# Estimates from a network trained on simulations for real and hypothetical materials (not first-principles results)

| Formula | Theory | Interface energy [J/m²] |
|---|---|---|
| Cr3Si on c-BN(001) | ML-DFT-r2SCAN | 4.4 |
| interface between ScSi and InAs(100) | ML-DFT-r2SCAN | -0.2 |